Calculated results with some random noise added

[approximate HSE06] Si-I, nearest-neighbor pair of Zn replacing a Si atom and a Pt atom occupying a Si site: equilibrium binding energy at the valence band's top = 1.32 eV
[approximate HSE06] monoclinic HfO2, Y on Hf's site next to interstitial H: binding energy (attraction positive) for Y_Hf(0) + H_i(+1) → Y_Hf–H_i(+1) = 0.21 eV